Within ML-r2SCAN meta-GGA, the BaO4Se (100) surface in I41/amd (from the bulk band edges) is found to have an ionization potential of 7.8 eV. the As2MgO8Sn (011) surface in I222 (from the bulk band edges) was studied in ML-HSE06 hybrid DFT, where its ionization potential equals 9.7 eV. the AsGa3Te3 (0001) surface in R3m (from the bulk band edges) was studied in ML-r2SCAN+rVV10, where its ionization potential equals 4.8 eV. Within ML-HSE06 hybrid DFT, the CuInO2 (11-23) surface in R-3m (from the bulk band edges) is found to have an ionization potential of 5.5 eV. Within ML-HSE06 hybrid DFT, the BCs3P2 (100) surface in C2/c (from the bulk band edges) is found to have an ionization potential of 2.5 eV. The (11-1) surface of CaRhF5 in C2/c (from the bulk band edges) was studied in ML-HSE06 hybrid DFT, where its ionization potential equals 7.7 eV. the Bi4Ca3O9 (10-11) surface in R32 (from the bulk band edges) was studied in ML-HSE06 hybrid DFT, where its ionization potential equals 5.2 eV. Within ML-r2SCAN meta-GGA, the (100) surface of Sr3ThSe5 in P4/ncc (from the bulk band edges) is found to have an ionization potential of 4.8 eV. Within ML-r2SCAN+rVV10, the PdSe3Si (100) surface in Cmmm (from the bulk band edges) is found to have an ionization potential of 5.6 eV. Within ML-r2SCAN meta-GGA, the BeS3Sr2 (010) surface in Imm2 (from the bulk band edges) is found to have an ionization potential of 4.7 eV. Within ML-r2SCAN meta-GGA, the LaRhS3 (001) surface in Pnma (from the bulk band edges) is found to have an ionization potential of 5.1 eV. the AlF8RaRh (0001) surface in P3 (from the bulk band edges) was studied in ML-r2SCAN meta-GGA, where its ionization potential equals 6.7 eV. Within ML-r2SCAN meta-GGA, the As2MgO10Ti2 (001) surface in P21/c (from the bulk band edges) is found to have an ionization potential of 7.4 eV. the S4SnSr2 (010) surface in Pnma (from the bulk band edges) was studied in ML-r2SCAN meta-GGA, where its ionization potential equals 5.6 eV. the AsPSnZn (001) surface in I212121 (from the bulk band edges) was studied in ML-r2SCAN meta-GGA, where its ionization potential equals 5.1 eV. Within ML-r2SCAN+U, the (10-2) surface of Fe2B2O5 in P-1 (from the bulk band edges) is found to have an ionization potential of 5.0 eV. the Mg4MnSeTe4 (210) surface in I-4 (from the bulk band edges) was studied in ML-r2SCAN+rVV10, where its ionization potential equals 6.1 eV. the C8H8ClNO2 (102) surface in P21 (from the bulk band edges) was studied in ML-r2SCAN meta-GGA, where its ionization potential equals 5.9 eV. The (100) surface of Cs4Mn6(CN)4O9 in P-1 (from the bulk band edges) was studied in ML-HSE06 hybrid DFT, where its ionization potential equals 3.8 eV. Within ML-HSE06 hybrid DFT, the SSc2Te2 (21-30) surface in P63/mmc (from the bulk band edges) is found to have an ionization potential of 5.2 eV. the monoclinic Nb2O6Sr (001) surface (from the bulk band edges) was studied in ML-HSE06 hybrid DFT, where its ionization potential equals 7.8 eV. the AlBiO3 (100) surface in Pnma (from the bulk band edges) was studied in ML-r2SCAN+U, where its ionization potential equals 6.1 eV. the Cl6SnTl2 (211) surface in Fm-3m (from the bulk band edges) was studied in ML-r2SCAN+rVV10, where its ionization potential equals 7.6 eV. the La3NbO7 (001) surface in Cmcm (from the bulk band edges) was studied in ML-r2SCAN meta-GGA, where its ionization potential equals 5.4 eV.